Rough figures, taken from calculations and perturbed at random.

We report the approximate HSE06 + SOC change in electron Schottky barrier height for substitutional In on Si site 2 (1 Ti, 2 Ge and 2 Si neighbors) in plane 1 of the amorphous Ti0.33(Si,Ge)0.67/Si0.5Ge0.5 interface (sample 2) as 0.0 eV.
Our approximate HSE06 + SOC estimate of the change in electron Schottky barrier height for the Al-doped a-Ti0.50(Si,Ge)0.50 contact on Si0.5Ge0.5 (wide sample 3, dopant on Ge site 7 in layer 1, coordination 3 Ti + 2 Ge + 1 Si) is 0.25 eV.
When Al substituting for Ge in plane 5 (site 3, 3 Ge and 1 Si neighbors) at the a-Ti0.50(Si,Ge)0.50/Si0.5Ge0.5 interface, sample 9 is treated with approximate HSE06 + SOC, the change in electron Schottky barrier height is about 1.14 eV.
The approximate HSE06 + SOC functional places the change in electron Schottky barrier height for Al for Si in plane 3 (site 1, with 3 Ge and 1 Si as neighbours) at a contact of amorphous Ti0.50(Si,Ge)0.50 on Si0.5Ge0.5, wide sample 7 at about 0.35 eV.
